Machine-learning estimates, not calculations

| compound | symmetry | system | functional | remark | result |
|---|---|---|---|---|---|
| 4H-SiC | P63mc | nearest-neighbour pair of Zn occupying one C site and substitutional Ag on the Si site | ML-estimated HSE06 | shallow levels aren't counted | thermodynamic charge transition level (-2/-3) from the valence band 2.53 eV |
| monoclinic HfO2 | - | Ti_Hf-Hf_i complex | ML-predicted HSE06 | shallow levels aren't counted | location of ε(0/-1) above the valence band edge 5.06 eV |
| monoclinic ZrO2 | - | Ge on Zr's site next to Te on O's site | ML-HSE06 | shallow levels aren't counted | location of ε(0/-2) above the valence band edge 4.05 eV |
| alpha-Al2O3 | - | As_Al-Fe_i pair | ML-estimated HSE06 | shallow levels aren't counted | +4/+3 thermodynamic level (from VBM) 2.43 eV |